Estimated by a model fitted to DFT

formula, case, functional, binding energy (positive if they attract) (Ge_Ga(+1) + K_i(+1) → Ge_Ga–K_i(+2)) [eV]
wurtzite GaN, Ge on Ga's site next to interstitial K, estimated HSE06, -0.44